A fitted model's guesses for real and hypothetical materials (not first-principles results)

1. Ba₄Sr₆S₅O₂₅ (#12): ML-DFT-HSE06 estimated band gap 6.19 eV
2. Im-3m Ta(100)/Ama2 Sr₂SnS₄(100) interface: ML-r2SCAN+rVV10 with HSE06 band edges (remark: this method failed a lab check) Schottky barrier height for electrons 0.85 eV